Rough figures, taken from calculations and perturbed at random

Q: What does approximate HSE06 give for a complex of In substituting for Hf and a Ta_Hf substitution in monoclinic HfO2 (P21/c)?
A: The energy released by the reaction In_Hf(-1) + Ta_Hf(+1) → In_Hf–Ta_Hf(0) is 0.42 eV.

Task: estimate the approximate HSE06 result for substitutional P on the Si site immediately neighbouring one H atom in an interstitial position in α-quartz SiO2 (remark: the host may rearrange around P_Si–H_i(-2)).
Answer: energy released by the reaction P_Si(-1) + H_i(-1) → P_Si–H_i(-2) -0.21 eV

Task: estimate the approximate HSE06 result for an empty Al lattice site and C substituting for As side by side in zinc-blende AlAs (F-43m) (remark: C_As–v_Al can rearrange into a lower defect; v_Al can rearrange into a lower defect).
Answer: complex binding energy with E_F at mid-gap -0.75 eV

Task: estimate the approximate HSE06 result for N substituting for O paired with one Ca atom in place of a host Ga atom at nearest-neighbour distance in β-Ga2O3.
Answer: complex binding energy, Ca_Ga(-1) + N_O(0) → Ca_Ga–N_O(-1) -0.51 eV

Task: estimate the approximate HSE06 result for P on Si's site next to interstitial O in diamond cubic Si (Fd-3m).
Answer: charge-neutral pair binding energy -0.35 eV

Task: estimate the approximate HSE06 result for the As_C-N_C pair in diamond (C).
Answer: complex binding energy, As_C(+1) + N_C(-1) → As_C–N_C(0) 1.67 eV

Q: What does approximate HSE06 give for the C_Al-Si_Al pair in α-Al2O3 (remark: C_Al–Si_Al(-2) has rearranged away from the named sites; the host may rearrange around C_Al–Si_Al(-2); the host may rearrange around C_Al(-3))?
A: The charge-conserving binding energy for C_Al(-3) + Si_Al(+1) → C_Al–Si_Al(-2) is 1.8 eV.

Task: estimate the approximate HSE06 result for a nearest-neighbor pair of Y in place of one Zr atom and a La_Hf substitution in Hf0.5Zr0.5O2 in hafnia's polar orthorhombic form, with Hf and Zr in alternate (001) planes (remark: the host may rearrange around La_Hf–Y_Zr(+2); the host may rearrange around La_Hf(+2); the host may rearrange around Y_Zr(+1)).
Answer: binding energy at E_F = the host's own trapped hole's level 0.73 eV

Q: What does approximate HSE06 give for O substituting for As paired with the As vacancy in zinc-blende GaAs (remark: the host may rearrange around O_As–v_As(0); O_As–v_As can rearrange into a lower defect; v_As can rearrange into a lower defect)?
A: The defect-pair binding energy for O_As(+1) + v_As(-1) → O_As–v_As(0) is 1.36 eV.

Q: What does approximate HSE06 give for substitutional Si on the Ga site and one F atom in place of a host N atom side by side in wurtzite GaN (P63mc)?
A: The binding energy of the neutral pair is -0.03 eV.

Task: estimate the approximate HSE06 result for Sb replacing a Si atom paired with a vacant Ge site in SiGe, ordered as zinc blende (the real alloy is random) (remark: Sb_Si–v_Ge(-2) can rearrange into a lower defect; Sb_Si–v_Ge can rearrange into a lower defect; v_Ge(-3) can rearrange into a lower defect).
Answer: pair binding energy (Sb_Si(+1) + v_Ge(-3) → Sb_Si–v_Ge(-2)) 2.05 eV

Task: estimate the approximate HSE06 result for Si occupying one Al site immediately neighbouring S on the N sublattice in wurtzite AlN (P63mc).
Answer: binding energy (positive if they attract) (Fermi level at mid-gap) -0.86 eV